# Neural-network predictions for known or invented materials (not calculations)

ML-r2SCAN gives Na2LaY6Co2Au8 (R3m) a formation energy from the elements of -0.64 eV/atom. ML-r2SCAN gives the (201) surface of NbNiAs (Pnma) an electron work function of 4.29 eV. ML-HSE06 predicts that CuSr<sub>2</sub> (#82) has an estimated bandgap of 0.00 eV. ML-r2SCAN gives Pd<sub>6</sub>ScSn<sub>2</sub> (#12) an incompressibility of 148 GPa. ML-r2SCAN predicts that Al<sub>6</sub>Ni<sub>6</sub>Sc (#71) has an unscreened plasma frequency of 3.52 eV. ML-HSE06 + spin-orbit coupling gives the junction between Hg<sub>0.0625</sub>Mg<sub>0.9375</sub>S<sub>0.875</sub>Se<sub>0.125</sub> and ZnMgTe (Zn content 31.25%), coherently strained to (110)-oriented Ge (remark: this method failed a lab check) a ΔE<sub>v</sub> (first layer relative to the second layer) of -1.98 eV. ML-r2SCAN+rVV10 with HSE06 band edges predicts that a NiO(100) (Fm-3m)/SiC(110) (F-43m) stack has a ΔE<sub>v</sub> (film relative to the substrate) of -0.84 eV. ML-r2SCAN predicts that non-crystalline Ni<sub>0.81</sub>Al<sub>0.09</sub>B<sub>0.1</sub> (remark: a learned potential made the glass) has a mass density (ρ) of 8.16 g cm⁻³. ML-r2SCAN gives CrP2 on BeTe(110) an interface energy of 1.49 J m-2. ML-r2SCAN+rVV10 with HSE06 band edges gives Fm-3m Co2MnSn(110) on I-42d SiO2(100), fit 2 (remark: this method failed a lab check) a Φ<sub>Bn</sub> of 3.34 eV. ML-r2SCAN with HSE06 band edges predicts that Sb substituting for W (SbW) in CaO<sub>6</sub>TiW (#149) (in the growth that favours it most) (remark: further charges may be stable) has a defect formation enthalpy with the Fermi energy at midgap of 0.57 eV. ML-r2SCAN+rVV10 with HSE06 band edges predicts that a PbS(100) (Fm-3m)/BaAl<sub>2</sub>O<sub>4</sub>(0001) (P6<sub>3</sub>22) stack has a ΔE<sub>v</sub> (film relative to the substrate) of 3.11 eV. ML-HSE06 predicts that CsH<sub>2</sub>O<sub>2</sub>P (#62) has an estimated bandgap of 6.86 eV. ML-r2SCAN with HSE06 band edges predicts that HfH2 on diamond(111) (remark: this method failed a lab check) has a Φ<sub>Bn</sub> of 4.37 eV. ML-r2SCAN predicts that Ce2Ca4IrPt (Amm2) has an estimated bandgap of 0.00 eV. ML-r2SCAN with HSE06 band edges predicts that CrB/InAlAs<sub>2</sub>(001) (remark: this method failed a lab check) has a Φ<sub>Bn</sub> of 0.56 eV.